Q: What does ML-r²SCAN+rVV10 with HSE06 band edges give for tetragonal Hf2Ge (112) on top of monoclinic HZO (001) [ferroelectric hafnia (100)] (remark: this method failed a lab check)?
A: The n-type barrier height is 1.28 eV.

Task: estimate the ML-r²SCAN+rVV10 with HSE06 band edges result for cubic tantalum nitride (100) on top of M'-GdTaO4 (010) (remark: this method failed a lab check; 4f levels left out).
Answer: n-type barrier height 0.69 eV